Machine-learning estimates, not calculations

Pm-3m CuAu$_{3}$(110) on top of P-3m1 BaMg$_{2}$As$_{2}$(0001) by ML-predicted r2SCAN+rVV10 (remark: this method failed a lab check: work of separation) => interfacial work of separation 1.9 J/m2
P-3m1 SrMg$_{2}$Sb$_{2}$(0001) on top of Pnma SrHfO$_{3}$(010) by ML-predicted r2SCAN+rVV10 => interfacial work of separation 1.3 J/m2
Fm-3m LiI(100) on Fm-3m KCl(100) by ML-predicted r2SCAN+rVV10 => interfacial work of separation 0.3 J/m2
C2/m Gd3BiO3(20-1) on I41/a SrWO4(112) by ML-predicted r2SCAN+rVV10 => interfacial work of separation 1.3 J/m2
P63/mmc Lu(0001) on P4/mmm FePt(101) by ML-predicted r2SCAN+rVV10 => interfacial work of separation 4 J/m2
P-43m Cu3NbSe4(110) on P42/mnm CoF2(100) by ML-predicted r2SCAN+rVV10 => interfacial work of separation 0.6 J/m2
I4/mcm Ni2B(101) on I41/a CaMoO4(101) by ML-predicted r2SCAN+rVV10 (remark: this method failed a lab check: work of separation) => interfacial work of separation 1.1 J/m2
P6$_{3}$/mcm Ti$_{5}$Si$_{3}$(10-10) on top of R-3m Ba$_{3}$V$_{2}$O$_{8}$(0001) by ML-predicted r2SCAN+rVV10 (remark: this method failed a lab check: work of separation) => interfacial work of separation 0.9 J/m2